Machine-learning estimates, not calculations

| Compound | Functional | Remark | Work of separation [J/m²] |
|---|---|---|---|
| AgMg(110) on Ta-ended Ta2N(0001) (ε-Fe2N structure) | ML-estimated r²SCAN+rVV10 | this method has passed no lab check, and failed one on pairs that react | 3.06 |